Machine-learning estimates, not calculations

wurtzite AlN, first-neighbour pair formed by substitutional Ga on the Al site and an interstitial Ni atom | estimated HSE06 (remark: shallow levels aren't counted) | ε(0/-1) referenced to the valence band edge: 5.45 eV
zinc-blende AlAs (space group F-43m), one Ni atom in an interstitial position paired with C at an interstitial site at nearest-neighbour distance | estimated HSE06 (remark: shallow levels aren't counted) | 0/-1 charge-state transition energy above the VBM: 1.44 eV
beta-Ga2O3 (space group C2/m), nearest-neighbour configuration of the Al_Ga substitutional defect and the Cr_i defect | ML-HSE06 (remark: shallow levels aren't counted) | +3/+2 level relative to the VBM: 1.39 eV
zinc-blende CdTe, complex of a F atom occupying a Te site and an I atom occupying a Te site | surrogate HSE06 (remark: shallow levels aren't counted) | E(+2/0) − E_VBM: 1.14 eV
baddeleyite (ZrO2), substitutional Re on the Zr sublattice paired with interstitial Cl | ML-HSE06 (remark: shallow levels aren't counted) | ε(+3/+2) referenced to the valence band edge: 2.01 eV
monoclinic HfO2, substitutional C on the Hf site next to K occupying one Hf site | ML-predicted HSE06 (remark: shallow levels aren't counted) | transition level for -1/-3 relative to the VBM: 2.12 eV
HfZrO4 (space group Pc), Mg on Zr's site next to a vacancy of O, an ordered alloy | surrogate HSE06 (remark: shallow levels aren't counted) | ε(-1/-2) above the valence band maximum: 4.56 eV
rutile TiO2, B-on-Ti substitution immediately neighbouring the Cl_i defect | ML-predicted HSE06 (remark: shallow levels aren't counted) | 0/-1 level, VBM-referenced: 2.13 eV
crystalline InGaZnO4, with Ga and Zn ordered in rows, aluminum on the zinc site next to substitutional phosphorus on the indium sublattice | ML-HSE06 (remark: shallow levels aren't counted) | ε(+3/+1) referenced to the valence band edge: 2.53 eV
α-quartz SiO2, Cu interstitial paired with a K atom at an interstitial site | estimated HSE06 (remark: shallow levels aren't counted) | location of ε(+3/+2) above the valence band edge: 0.94 eV
BN (space group F-43m), one O atom in place of a host N atom and La on the B sublattice side by side | ML-estimated HSE06 (remark: shallow levels aren't counted) | ε(+2/+1) − E_V: 0.01 eV
silicon, O on Si's site next to interstitial O | estimated HSE06 (remark: shallow levels aren't counted) | transition level above valence band (+2/+1): 0.16 eV
theta-Al2O3, Hf on Al's site next to interstitial Cr | estimated HSE06 (remark: shallow levels aren't counted) | transition level above valence band (+1/0): 5.21 eV
4H-SiC (space group P63mc), O in place of one C atom beside Bi at a C site | estimated HSE06 (remark: shallow levels aren't counted) | ε(+3/+1) − E_V: 1.26 eV
wurtzite GaN, vacancy on the N site paired with a Ga_i interstitial | estimated HSE06 (remark: shallow levels aren't counted) | location of ε(+3/+2) above the valence band edge: 1.19 eV
β-Si3N4 (space group P63/m), As on the Si site next to Li at a Si site | ML-estimated HSE06 (remark: shallow levels aren't counted) | energy of the +1/0 transition above the valence band top: 0.41 eV
bixbyite Y2O3, nearest-neighbor pair of an Y_O substitution and substitutional phosphorus on the yttrium sublattice | estimated HSE06 (remark: shallow levels aren't counted) | transition level for +7/+5 relative to the VBM: 1.74 eV
bixbyite In2O3 (space group Ia-3), Zn_In-Na_i pair | ML-HSE06 (remark: shallow levels aren't counted) | +1/0 ionization level above the VBM: 0.43 eV
zinc-blende GaAs, fluorine atom at an interstitial site beside substitutional arsenic on the gallium sublattice | surrogate HSE06 (remark: shallow levels aren't counted) | thermodynamic +1/0 level above the valence band: 0.88 eV
zinc-blende SiGe, Cd on Ge's site next to interstitial Cr, an ordered alloy | estimated HSE06 (remark: shallow levels aren't counted) | 0/-1 thermodynamic level (from VBM): 0.85 eV
bulk 2H-MoS2, aluminum atom occupying a molybdenum site next to germanium replacing a molybdenum atom | estimated HSE06 (remark: shallow levels aren't counted) | location of ε(-2/-3) above the valence band edge: 0.87 eV
quartz-type GeO2, substitutional Y on the Ge site immediately neighbouring the Fe_i defect | surrogate HSE06 (remark: shallow levels aren't counted) | transition level for +3/+2 relative to the VBM: 0.09 eV
fluorite CeO2, Ag_Ce-K_i pair | ML-estimated HSE06 (remark: shallow levels aren't counted) | ε(+2/+1) − E_V: 0.37 eV
bixbyite Sc2O3, In_Sc-K_Sc pair | estimated HSE06 (remark: shallow levels aren't counted) | 0/-2 thermodynamic level (from VBM): 1.53 eV
CaF2 (space group Fm-3m), Li at a Ca site paired with Y at a Ca site | ML-estimated HSE06 (remark: shallow levels aren't counted) | +1/0 charge-state transition energy above the VBM: 1 eV
hexagonal La2O3, Ga_La substitutional defect and substitutional Sc on the La site on neighbouring sites | surrogate HSE06 (remark: shallow levels aren't counted) | 0/-2 level, VBM-referenced: 4.38 eV
2H-WSe2, F_Se substitutional defect next to the Al-on-W substitution | surrogate HSE06 (remark: shallow levels aren't counted) | -1/-2 ionization level above the VBM: 0.77 eV
rhombohedral LaAlO3, Ca_La-K_La complex | ML-HSE06 (remark: shallow levels aren't counted) | ε(-2/-3) above the valence band maximum: 0.88 eV
rutile SnO2, complex of C at an O site and a H interstitial | ML-predicted HSE06 (remark: shallow levels aren't counted) | +7/+5 level relative to the VBM: 0.87 eV
zincite (ZnO), Ga on Zn's site next to Nb on Zn's site | ML-HSE06 (remark: shallow levels aren't counted) | +4/+3 level relative to the VBM: 1.14 eV
diamond (C), Ga occupying one C site in the first coordination shell of an extra Li atom between lattice sites | ML-HSE06 (remark: shallow levels aren't counted) | thermodynamic charge transition level (+1/0) from the valence band: 0.24 eV
tetragonal SrTiO3 (space group I4/mcm), nearest-neighbour pair of a single La atom replacing Sr and the P-on-O substitution | ML-HSE06 (remark: shallow levels aren't counted) | ε(+2/0) − E_V: 2.08 eV